Formula & Space group & System & Method & Remark & Result \\
\hline
a-Hf$_{0.7}$In$_{0.3}$O$_x$ & - & - & ML-r2SCAN+rVV10 & a learned potential made the glass & mass density (ρ) 8.7 g/cm3 \\
Sn$_2$PtCa$_2$ (2 0 1) & C2/m, monoclinic & - & ML-DFT (r2SCAN) & - & work function 3.0 eV \\
Au$_2$RhMg$_8$ (1 0 1) & C2/m, monoclinic & - & an ML model of the study of adsorption in HSE06+D4 (starting from r2SCAN's structures) & - & ΔE$_{ads}$ of H (HSE06-D4) -0.5 eV \\
Ca$_3$MgSi$_2$O$_8$ (tricalcium magnesium disilicate) & Pmc2$_1$, orthorhombic & - & ML-r2SCAN+U & - & K$_0$ 101 GPa \\
Mn1 Pt1 Se4 Tl2 & I$\bar{4}$2m & - & ML-r2SCAN+rVV10 & - & estimated E$_g$ 0.0 eV \\
Si$_{0.6875}$Ge$_{0.25}$Sn$_{0.0625}$/Si$_{0.46875}$Ge$_{0.53125}$ grown on Si(001) & - & - & ML-HSE06 + SOC & this method failed a lab check & valence band lineup (Si$_{0.6875}$Ge$_{0.25}$Sn$_{0.0625}$ measured from Si$_{0.46875}$Ge$_{0.53125}$) -0.1 eV \\
Li2PbCr2O8 & R-3m & - & ML-hybrid DFT (HSE06) & - & electronic part of the relative permittivity (ε$_{el}$) 4.1 \\
tetragonal ZrSiO$_4$(100) with a cubic NaI(100) overlayer, coincidence cell 2 & - & - & ML-r2SCAN+rVV10 & this method failed a lab check & W$_{sep}$ 0.5 J/m2 \\
Cs2Ni(H2P2O7)2·2H2O & P-1 & - & ML-r2SCAN+U+rVV10 and HSE06 & - & static relative permittivity 5.2 \\
LaIr3B & P4/nmm & - & ML-DFT (r2SCAN) & without LO-TO splitting & top zone-centre optical mode 607 1/cm \\
Fe$_2$NdBa$_3$B$_5$C$_{21}$ (1 0 3) & I4/mmm, tetragonal & - & ML-DFT (r2SCAN) & - & specific surface energy 1.3 J/m2 \\
Cu$_2$ZrHfGe$_4$ & P4mm, tetragonal & (Ge_Zr + Zr_Ge) defect complex, charge: 0 & ML-DFT (r2SCAN) & - & defect formation energy E$_{form}$ of a closely spaced antisite pair 2.4 eV \\